Estimates for ideal, clean interfaces

| Crystal | Theory | Remark | Work of separation [J/m²] |
|---|---|---|---|
| InTe(111) (Fm3̄m)/Re(0001) (P6₃/mmc) interface | estimated r²SCAN+rVV10 | - | 2.03 |
| SiSe₂(110) (Ibam)/BaTiO₃(100) (P4mm) interface | estimated r²SCAN+rVV10 | - | 0.34 |
| Ru(0001) on V-terminated A15-type V₃Si(111) | estimated r²SCAN+rVV10 | this method has passed no lab check, and failed one on pairs that react | 5.18 |
| Zr₂Ni(101) (I4/mcm)/TaRuSb(110) (F4̄3m) interface | estimated r²SCAN+rVV10 | this method failed a lab check: work of separation | 3.54 |
| ZnSnP₂(100) (I4̄2d)/Ag₂ZnSnS₄(001) (I4̄2m) interface | estimated r²SCAN+rVV10 | - | 0.53 |
| Ca(001) on MnP-type IrSi(011) | estimated r²SCAN+rVV10 | this method has passed no lab check, and failed one on pairs that react | 2.56 |
| InTe(110) (Fm3̄m)/PbSe(110) (Fm3̄m) interface | estimated r²SCAN+rVV10 | this method failed a lab check: work of separation | 0.89 |
| ScAl₃N₄(010) (Cm) [wurtzite (11-20)]/InGaO₃(0001) (P6₃/mmc) interface | estimated r²SCAN+rVV10 | - | 2.74 |
| Ba₃As₂O₈(011̄2) (R3̄m)/LaCuOS(102) (P4/nmm) interface | estimated r²SCAN+rVV10 | - | 1 |
| CuAl₂(211) (I4/mcm)/TiN(100) (Fm3̄m) interface | estimated r²SCAN+rVV10 | - | 1.45 |
| LaCuO₃(011̄2) (R3̄c)/PtIn₂(111) (Fm3̄m) interface | estimated r²SCAN+rVV10 | - | 2.81 |
| Immm V3B4(001) on P-6m2 MoC(11-20) | estimated r²SCAN+rVV10 | - | 5.45 |
| Bi₂O₂Se(103) (I4/mmm)/Bi₂O₂Te(103) (I4/mmm) interface | estimated r²SCAN+rVV10 | - | 1.2 |
| Nb₃S₄(101̄0) (P6₃/m)/RuO₂(110) (P4₂/mnm) interface | estimated r²SCAN+rVV10 | - | 2.3 |
| P4/mmm BaNb4O6(001) on Pm-3m KZnF3(100) | estimated r²SCAN+rVV10 | this method failed a lab check: work of separation | 2.15 |
| I4/mcm Mo2B(211) on P63/mmc Tc(0001) | estimated r²SCAN+rVV10 | - | 5.27 |
| Li(110) on γ-LiAlO2-type LiAlO₂(100) | estimated r²SCAN+rVV10 | this method failed a lab check: a work of adhesion's change between two substrates | 0.48 |
| Pm-3m BaMoO3(110) on Fd-3m ScNi2(110) | estimated r²SCAN+rVV10 | - | 2.16 |
| MoO₂(001) (P4₂/mnm)/CrB(111) (Cmcm) interface | estimated r²SCAN+rVV10 | - | 2.31 |
| P-3m1 Ni2In3(0001) on Pm-3n V3Ge(111) | estimated r²SCAN+rVV10 | - | 2.91 |
| Pnma SrH2(100) on R-3m RbNdO2(10-14) | estimated r²SCAN+rVV10 | - | 0.73 |
| TiC(100) (Fm3̄m)/ZnAl₂S₄(100) (Fd3̄m) interface | estimated r²SCAN+rVV10 | this method failed a lab check: work of separation | 0.79 |
| MoO₂(100) (P4₂/mnm)/In₄Sn₃O₁₂(001) (P1̄) interface | estimated r²SCAN+rVV10 | this method failed a lab check: work of separation | 1.88 |
| K(100) (Im3̄m)/Ta₂Se(001) (P4/nmm) interface | estimated r²SCAN+rVV10 | - | 0.63 |